Estimates, from a fitted model

# ML-estimated energy gap [eV]; ML-estimated Debye θ [K]
Ni2AgGaTe4 0.35 176
BaPtO3 1.90 259
FePS0.52Se2.48 1.36 207
S3Pt3Sb4 0.73 268
BaCeN1.6As0.4 1.19 255
Al0.74Cd0.26Sb0.45Te0.55 1.73 217
HgAgGeSe3 (space group #9) 1.26 158
Mn0.1Ni0.9O 3.71 587
Ba2HoCl7 6.90 208
Lu0.3Er0.7VO4 3.66 413
La2Sc6S3O9 3.64 489
Ba0.9Sr0.1Mg2Sb2 1.13 255
In0.2Ga0.8P (space group #216) 2.24 404
Yb2CdO4 4.11 349
La0.9Pr0.1BiS2O 1.01 223
Y1.97Sm0.03O3 5.69 484
Cs2Sr2PdCl8 2.37 171
ZnCl2O6 6.94 272
ScVZn2O6 2.94 476
GdSeBr 2.97 176
GaBi2S2Br5 2.05 144
Al2TeSe4 2.04 221
Ga0.68In0.32As0.61Sb0.39 0.60 269
Sr2YP0.15Nb0.85O6 3.96 480
Ca3Al0.85In0.15Sb3 0.89 248
HgInAsSe 0.28 182
Sb0.7Bi0.3SBr 1.96 159
Na2GeTe3 1.05 150
Hg0.97Zn0.03S 1.39 148
Dy2WO6 3.82 404
Mg2AgGa0.8In0.2Te4 1.82 185
SiMn2S3F2 3.77 335